# Surrogate-model predictions for possibly hypothetical materials (not calculations)

Task: estimate the ML-HSE06 on a learned potential's paths result for Hg vacancy migration in HgSb$_{2}$F$_{12}$ in P$\bar{1}$ (ion charge: 2, path: the easiest).
Answer: barrier height for migration 1.4 eV

Task: estimate the ML-r²SCAN on a learned potential's paths result for Cu vacancy migration in AgCu$_{7}$ in Fm$\bar{3}$m (path: the easiest).
Answer: barrier height for migration 0.7 eV

Task: estimate the ML-r²SCAN+rVV10 on a learned potential's paths result for Ca vacancy migration in CaSb$_{2}$O$_{4}$ in C2/m (ion charge: 2, path: the easiest).
Answer: barrier height for migration 1.0 eV

Task: estimate the ML-HSE06 on a learned potential's paths result for O vacancy migration in NiMg$_{3}$O$_{4}$ in R$\bar{3}$m (ion charge: -2, path: the easiest).
Answer: barrier height for migration 2.1 eV

Q: What does ML-r²SCAN on a learned potential's paths give for Tl migration by the interstitial mechanism in TlGdBeF6 in P21/m (charge: 2, path: the easiest)?
A: The barrier height for migration is 0.1 eV.

Q: What does ML-HSE06 on a learned potential's paths give for Cu vacancy migration in CaCdCu$_{2}$S$_{4}$ in I$\bar{4}$2m (ion charge: 1, path: the easiest)?
A: The barrier height for migration is 0.7 eV.

Task: estimate the ML-r²SCAN+rVV10 on a learned potential's paths result for Be vacancy migration in Be$_{4}$Te$_{3}$Se in P$\bar{4}$3m (ion charge: 2, path: the easiest).
Answer: barrier height for migration 1.5 eV

Q: What does ML-r²SCAN on a learned potential's paths give for Co vacancy migration in Co$_{4}$PrP in P6/mmm (path: the easiest)?
A: The barrier height for migration is 1.4 eV.

Task: estimate the ML-HSE06 on a learned potential's paths result for Po vacancy migration in Mg$_{4}$PoSe$_{3}$ in P$\bar{3}$m1 (ion charge: 1, path: the easiest).
Answer: barrier height for migration 1.3 eV

Q: What does ML-HSE06 on a learned potential's paths give for O vacancy migration in Al$_{2}$MgO$_{4}$ in Fd$\bar{3}$m (ion charge: -2, path: the easiest)?
A: The barrier height for migration is 1.0 eV.

Task: estimate the ML-HSE06 on a learned potential's paths result for Mg migration by the interstitial mechanism in MgCl2 in I41/amd (charge: 2, path: the easiest).
Answer: barrier height for migration 0.7 eV

Q: What does ML-r²SCAN on a learned potential's paths give for interstitial Bi (Bi$_{i}$) diffusion in BiNb in I4$_{1}$md (path: the easiest)?
A: The barrier height for migration is 0.2 eV.

Q: What does ML-r²SCAN+rVV10 on a learned potential's paths give for As migration by the interstitial mechanism in BaAg6As2 in P4/mmm (path: the easiest)?
A: The barrier height for migration is 0.5 eV.

Task: estimate the ML-r²SCAN on a learned potential's paths result for interstitial Ga (Ga$_{i}$) diffusion in Ga$_{5}$C$_{3}$N in P6$_{3}$mc (ion charge: 3, path: the easiest).
Answer: barrier height for migration 0.6 eV

Q: What does ML-HSE06 on a learned potential's paths give for Ca migration by the vacancy mechanism in CaTe in F-43m (charge: 2, path: the easiest)?
A: The barrier height for migration is 0.5 eV.

Q: What does ML-r²SCAN on a learned potential's paths give for O migration by the vacancy mechanism in La3GdO6 in R-3 (charge: -2, path: the easiest)?
A: The barrier height for migration is 0.7 eV.

Q: What does ML-r²SCAN on a learned potential's paths give for interstitial Al (Al$_{i}$) diffusion in Al$_{2}$CeSi$_{2}$ in P$\bar{3}$m1 (path: the easiest)?
A: The barrier height for migration is 0.7 eV.

Task: estimate the ML-r²SCAN on a learned potential's paths result for interstitial Ge (Ge$_{i}$) diffusion in Ga$_{3}$Ge in P6$_{3}$22 (path: the easiest).
Answer: barrier height for migration 0.2 eV

Q: What does ML-r²SCAN on a learned potential's paths give for interstitial Al (Al$_{i}$) diffusion in Al$_{3}$GaAs$_{4}$ in P$\bar{4}$3m (ion charge: 3, path: the easiest)?
A: The barrier height for migration is 1.2 eV.

Q: What does ML-r²SCAN on a learned potential's paths give for Mo vacancy migration in Mo$_{3}$Ge in Pm$\bar{3}$n (path: the easiest)?
A: The barrier height for migration is 1.6 eV.

Q: What does ML-r²SCAN on a learned potential's paths give for Lu vacancy migration in NbLuO$_{4}$ in P2/c (ion charge: 3, path: the easiest)?
A: The barrier height for migration is 2.7 eV.

Q: What does ML-r²SCAN on a learned potential's paths give for Ag vacancy migration in V$_{2}$AgLuTe$_{4}$ in P2$_{1}$/m (ion charge: 2, path: the easiest)?
A: The barrier height for migration is 0.5 eV.

Q: What does ML-r²SCAN on a learned potential's paths give for O vacancy migration in IrZr$_{2}$SrBa$_{2}$O$_{9}$ in Fm$\bar{3}$m (ion charge: -2, path: the easiest)?
A: The barrier height for migration is 1.4 eV.

Task: estimate the ML-HSE06 on a learned potential's paths result for interstitial W (W$_{i}$) diffusion in W$_{2}$Ta$_{3}$Na$_{13}$Se$_{20}$ in Cc (ion charge: 1, path: the easiest).
Answer: barrier height for migration 1.0 eV

Q: What does ML-r²SCAN+rVV10 on a learned potential's paths give for Sb vacancy migration in Sb$_{4}$Si$_{3}$ in R$\bar{3}$m (path: the easiest)?
A: The barrier height for migration is 0.7 eV.

Q: What does ML-r²SCAN+rVV10 on a learned potential's paths give for Ag migration by the interstitial mechanism in AgMg2AlS4 in I-42m (charge: 1, path: the easiest)?
A: The barrier height for migration is 0.2 eV.

Task: estimate the ML-HSE06 on a learned potential's paths result for Rb migration by the vacancy mechanism in Rb2Hg3Se4 in Ibam (charge: 3, path: the easiest).
Answer: barrier height for migration 0.6 eV

Q: What does ML-r²SCAN on a learned potential's paths give for Al vacancy migration in AlMg$_{3}$ in I4/mmm (path: the easiest)?
A: The barrier height for migration is 1.0 eV.

Q: What does ML-r²SCAN on a learned potential's paths give for N vacancy migration in WN in P$\bar{6}$m2 (path: the easiest)?
A: The barrier height for migration is 1.5 eV.

Q: What does ML-r²SCAN on a learned potential's paths give for Zr migration by the interstitial mechanism in ScZr2Pd2 in P4/mbm (path: the easiest)?
A: The barrier height for migration is 0.5 eV.

Q: What does ML-r²SCAN on a learned potential's paths give for Al vacancy migration in AlTi$_{2}$C in P6$_{3}$/mmc (path: the easiest)?
A: The barrier height for migration is 0.9 eV.

Q: What does ML-r²SCAN on a learned potential's paths give for B vacancy migration in Al$_{4}$Ga$_{6}$Cu$_{5}$B$_{5}$Pd$_{4}$Rh$_{6}$ in P1 (path: the easiest)?
A: The barrier height for migration is 1.7 eV.